A fitted model's guesses for real and hypothetical materials (not first-principles results)

With ML-r²SCAN+rVV10, we obtain for CuZn(110) on WSi2(110) (molybdenum disilicide structure) (remark: this method failed a lab check) a work of separation W_sep of 3.1 J/m².
With ML-r²SCAN+rVV10, we obtain for a Rh (111) coating on C40-type NbSi2 (0001) (remark: this method failed a lab check) a work of separation W_sep of 5.4 J/m².
Calculations on a Cu3Au (111) coating on C (0001) (graphite type) with ML-r²SCAN+rVV10 (remark: this method failed a lab check) yield a work of separation W_sep of 0.5 J/m².
With ML-r²SCAN+rVV10, we obtain for a NiAl (110) coating on C49-type ZrSi2 (001) (remark: this method failed a lab check) a work of separation W_sep of 2.7 J/m².